La2V2GaSn2Au (space group Cmcm)
functional: ML-r²SCAN
unscreened free-electron (Drude) plasma energy: 1.74 eV

trigonal ZrWGe (space group #157)
functional: ML-r²SCAN
unscreened free-electron (Drude) plasma energy: 2.83 eV

La3Zn2In3 (space group Immm)
functional: ML-r²SCAN
unscreened free-electron (Drude) plasma energy: 2.82 eV

Zr6ZnFe24Tc3Ru (space group Amm2)
functional: ML-r²SCAN
unscreened free-electron (Drude) plasma energy: 2.13 eV

rhombohedral CaNiTbGa (space group #160)
functional: ML-r²SCAN
unscreened free-electron (Drude) plasma energy: 3.66 eV

tetragonal Y₅ZnSi₂ (space group #140)
functional: ML-r²SCAN
unscreened free-electron (Drude) plasma energy: 1.81 eV

hexagonal BaPd₆In₄ (space group #187)
functional: ML-r²SCAN
unscreened free-electron (Drude) plasma energy: 3.95 eV

orthorhombic LaCuY (space group #44)
functional: ML-r²SCAN
unscreened free-electron (Drude) plasma energy: 2.92 eV

Al3VSiPPt3Rh (space group P4/nmm)
functional: ML-r²SCAN
unscreened free-electron (Drude) plasma energy: 3.16 eV

Sc2Ni2Ge3 (space group Cmcm)
functional: ML-r²SCAN
unscreened free-electron (Drude) plasma energy: 2.39 eV

rhombohedral Ba₂Ga₆ZnAl (space group #166)
functional: ML-r²SCAN
unscreened free-electron (Drude) plasma energy: 4.08 eV

monoclinic BiAlSe₂ (space group #15)
functional: ML-r2SCAN+rVV10
unscreened free-electron (Drude) plasma energy: 4.69 eV

monoclinic Zr₄NiSi₄ (space group #12)
functional: ML-r²SCAN
unscreened free-electron (Drude) plasma energy: 2.96 eV

monoclinic ZrAl₅Zn₂Fe₂Au₈ (space group #12)
functional: ML-r²SCAN
unscreened free-electron (Drude) plasma energy: 3.55 eV

Nb4GaIr2Sb (space group P-6m2)
functional: ML-r²SCAN
unscreened free-electron (Drude) plasma energy: 2.78 eV

tetragonal Ni₃PdPt₃ (space group #111)
functional: ML-r²SCAN
unscreened free-electron (Drude) plasma energy: 5.69 eV

monoclinic CaLa₂ScTe₄ (space group #10)
functional: ML-r²SCAN
unscreened free-electron (Drude) plasma energy: 3.81 eV

tetragonal Mg₂CuCo₉ (space group #123)
functional: ML-r²SCAN
unscreened free-electron (Drude) plasma energy: 5.48 eV

Ba2Be2Cu8Si3IrPd4 (space group P-4m2)
functional: ML-r²SCAN
unscreened free-electron (Drude) plasma energy: 4.04 eV

tetragonal Ba₂PdO₄ (space group #139)
functional: ML-r²SCAN
unscreened free-electron (Drude) plasma energy: 2.58 eV

tetragonal W₅Al₃ (space group #115)
functional: ML-r²SCAN
unscreened free-electron (Drude) plasma energy: 3.16 eV

tetragonal Y₅Fe₄Co₂Ir₂Rh₂ (space group #111)
functional: ML-r²SCAN
unscreened free-electron (Drude) plasma energy: 2.76 eV

tetragonal YCuAu (space group #130)
functional: ML-r²SCAN
unscreened free-electron (Drude) plasma energy: 4.27 eV

orthorhombic ThCoPdS₂ (space group #38)
functional: ML-r²SCAN
unscreened free-electron (Drude) plasma energy: 1.66 eV